tetragonal Li4Np8MnCd3O32 [P4mm] was studied in ML-r2SCAN+U, where its bulk modulus B equals 101 GPa.
Within ML-r2SCAN meta-GGA, tetragonal calcium lanthanum tin nitride (Ca2LaSnN) [P4/mmm] is found to have a bulk modulus B of 65 GPa.
orthorhombic calcium zinc nickel boride (Ca2Zn4NiB4) [Pmm2] was studied in ML-r2SCAN meta-GGA, where its bulk modulus B equals 102 GPa.
rhombohedral Th3SiO4 [R-3m] was studied in ML-r2SCAN meta-GGA, where its bulk modulus B equals 153 GPa.
cubic lutetium tin oxide (Lu3SnO) [Pm-3m] was studied in ML-r2SCAN meta-GGA, where its bulk modulus B equals 95 GPa.
Within ML-r2SCAN+rVV10, rhombohedral bismuth oxide (BiO) [R-3m] is found to have a bulk modulus B of 56 GPa.
MgNi3B4O10 [P1] was studied in ML-r2SCAN+U, where its bulk modulus B equals 147 GPa.
Zr8Ti12Au12N15 [P-31m] was studied in ML-r2SCAN meta-GGA, where its bulk modulus B equals 188 GPa.